Surrogate-model predictions

1. hexagonal ZrNi₃(101̄0) covered by hexagonal PtSn(101̄0): ML-estimated r²SCAN+rVV10 work of separation per unit area 3.54 J/m²
2. B1 LaBi(100) covered by orthorhombic Nb₂B₃(111): ML-estimated r²SCAN+rVV10 work of separation per unit area 1.59 J/m²
3. polar orthorhombic ZrO₂(100) covered by orthorhombic HfSi(210): ML-estimated r²SCAN+rVV10 (remark: this method failed a lab check: work of separation) work of separation per unit area 1.8 J/m²
4. Fd-3m MgCu2(110) on Pm-3m CsBr(110): ML-estimated r²SCAN+rVV10 (remark: this method failed a lab check: work of separation) work of separation per unit area 0.51 J/m²